Approximate values from a learned model for materials that may not exist.

ML-HSE06 + spin-orbit coupling run on In0.625Ga0.375As0.875P0.125/In0.375Al0.625As0.875Sb0.125 on InAs(001) (remark: this method failed a lab check) finished: conduction band offset E_c(In₀.₃₇₅Al₀.₆₂₅As₀.₈₇₅Sb₀.₁₂₅) − E_c(In₀.₆₂₅Ga₀.₃₇₅As₀.₈₇₅P₀.₁₂₅) = 0.66 eV
ML-r2SCAN+rVV10 run on Cs₃Ge₄RbSb₄Se₁₂ in P2₁/m, #11 finished: enthalpy of formation = -0.66 eV per atom